Estimates, from a fitted model

# ML-estimated melting point [kelvin]; ML-estimated enthalpy of formation ΔH_f [eV/atom]; ML-estimated bulk modulus B [GPa]; ML-estimated atomic volume [Å³]
nickel(III) chloride: 653 -0.8 25.2 21
In2Zn2CaP4: 1288 -0.53 62 22
Ca5Sb3O12F: 2011 -2.7 113 13.2
Ag2Se3 (No. 43): 711 -0.07 34.1 24
AgAlS5Zn3: 1487 -1.0 72 20
CFN (No. 59): 185 -0.32 5.8 15.2
BaLa2ZnSe5: 1595 -2.0 53 27
Sc3Ge: 1905 -0.67 73 21
Al2Ca3As4: 1655 -1.1 54 24
Zn3Ge3SbBrO10: 1340 -1.8 71 14.9
Ba2B4CCl19: 419 -1.5 12.6 26
Au13Rb: 1293 -0.04 130 18.7
PtVSe3: 1162 -0.58 39.2 20
RuZn: 1641 -0.07 186 13.7
Ca3WS6: 1463 -1.6 49.4 24
CeNa8O6: 1287 -2.0 58 14.2